A fitted model's guesses for real and hypothetical materials:

Task: estimate the ML-r2SCAN meta-GGA result for orthorhombic Ge3 La6 Pa6 Se3 Te2 (Pmmn, no. 59).
Answer: R(550 nm) 43 %

Q: What does ML-r2SCAN meta-GGA give for orthorhombic Cu1 Pd1 U1 (Pnma, no. 62)?
A: The R(550 nm) is 53 %.

Task: estimate the ML-r2SCAN meta-GGA result for tetragonal Ag6 Ca4 Cu1 Ge1 Pt8 (P$\bar{4}$m2, no. 115).
Answer: R(550 nm) 55 %

Q: What does ML-r2SCAN meta-GGA give for ScFe6Re2Sn3 (C2)?
A: The R(550 nm) is 52 %.

Task: estimate the ML-r2SCAN meta-GGA result for orthorhombic Ag1 In1 Sr1 (Pnma, no. 62).
Answer: R(550 nm) 62 %

Task: estimate the ML-r2SCAN meta-GGA result for orthorhombic Ga4 Hf1 In6 La3 Sc6 (Pmma, no. 51).
Answer: R(550 nm) 54 %

Task: estimate the ML-r2SCAN meta-GGA result for tetragonal Al1 Ba2 Ca3 Zn4 (P$\bar{4}$m2, no. 115).
Answer: R(550 nm) 59 %

Task: estimate the ML-r2SCAN meta-GGA result for monoclinic Ba2 Ca2 Ni1 (C2/m, no. 12).
Answer: R(550 nm) 53 %

Q: What does ML-r2SCAN meta-GGA give for tetragonal Mg3 Mn4 Ni1 (P4/mmm, no. 123)?
A: The R(550 nm) is 53 %.

Q: What does ML-r2SCAN meta-GGA give for tetragonal Ac2 O4 Pt1 (I4/mmm, no. 139)?
A: The R(550 nm) is 14 %.

Q: What does ML-r2SCAN meta-GGA give for YZrGa4FeCo (P21/m)?
A: The R(550 nm) is 50 %.

Q: What does ML-r2SCAN meta-GGA give for hexagonal Ni6 Ta1 Zr1 (P$\bar{6}$m2, no. 187)?
A: The R(550 nm) is 60 %.